* tungsten niobium boride (WNbB2) (No. 119): ML-DFT (r2SCAN) vl 7.3 km s⁻¹
* intermetallic Y3Ag4Al4 (No. 71): ML-DFT (r2SCAN) vl 5.0 km s⁻¹
* intermetallic Ba4Sr3 (No. 139): ML-DFT (r2SCAN) vl 2.4 km s⁻¹
* barium thulium copper oxide (Ba2TmCu4O8) (No. 65): ML-DFT (r2SCAN) vl 5.3 km s⁻¹
* ScHfTa2O4 (P2/m): ML-DFT (r2SCAN) vl 5.9 km s⁻¹
* intermetallic Sc2MgAg (No. 99): ML-DFT (r2SCAN) vl 5.1 km s⁻¹
* intermetallic VRu6Ga5 (No. 71): ML-DFT (r2SCAN) vl 6.1 km s⁻¹
* BaScInO4 (C2): ML-DFT (r2SCAN) vl 5.4 km s⁻¹
* hafnium manganese arsenide (Hf5MnAs2) (No. 140): ML-DFT (r2SCAN) vl 4.3 km s⁻¹
* Ta2Mn3Fe2Mo2Ir5 (Cmme): ML-DFT (r2SCAN) vl 5.1 km s⁻¹
* intermetallic La6MgSn2 (No. 129): ML-DFT (r2SCAN) vl 3.3 km s⁻¹
* intermetallic Sr3Ir7Ag2 (No. 166): ML-DFT (r2SCAN) vl 4.1 km s⁻¹
* C18H28CoN6O12 (No. 15): ML-DFT (r2SCAN) vl 4.6 km s⁻¹
* NbOBr3 (No. 5): ML-r²SCAN+rVV10 vl 2.9 km s⁻¹
* Zr2CN (No. 25): ML-DFT (r2SCAN) vl 8.4 km s⁻¹
* Cs3Ba6Ga2Sb3Pb (No. 8): ML-DFT (r2SCAN) vl 2.6 km s⁻¹